Estimates for ideal, clean interfaces

compound, method, remark, result
Na(110) on Ti-ended TiB2(0001) (aluminium diboride structure), estimated r²SCAN+rVV10, "this method has passed no lab check, and failed one on pairs that react", work of interfacial separation per unit area 1.61 J/m^2
RuAl (110)/PdSi (011) (MnP structure), estimated r²SCAN+rVV10, "this method has passed no lab check, and failed one on pairs that react", work of interfacial separation per unit area 3.12 J/m^2
Fm-3m Ir(110) on Fd-3m YPt2(110), estimated r²SCAN+rVV10, -, interface separation energy 5.02 J/m^2
tetragonal CdZnTe2 (001) [zincblende (100)] grown on cubic Li3Sb (110), estimated r²SCAN+rVV10, -, interface separation energy 0.81 J/m^2
hexagonal WN (10-10) grown on rhombohedral ZnPtF6 (12-32), estimated r²SCAN+rVV10, this method failed a lab check: work of separation, interface separation energy 1.1 J/m^2
Pnma YScO3(001) on P31c Si3N4(10-10), estimated r²SCAN+rVV10, -, interface separation energy 3.08 J/m^2
Pm-3m MgAu(110) on P-6m2 MoP(10-10), estimated r²SCAN+rVV10, -, interface separation energy 2.08 J/m^2
monoclinic BiVO4 (010) grown on monoclinic LuNbO4 (010), estimated r²SCAN+rVV10, -, interface separation energy 1.56 J/m^2